Estimates for ideal, clean interfaces

According to ML-predicted r2SCAN+rVV10, rhombohedral Y2C(0001) on top of 1T'-MoTe2(001) has a W_sep of 2.28 J/m^2.

According to ML-predicted r2SCAN+rVV10, tetragonal ZnSnAs2(110) on top of spinel ZnCr2O4(110) has a W_sep of 1.3 J/m^2.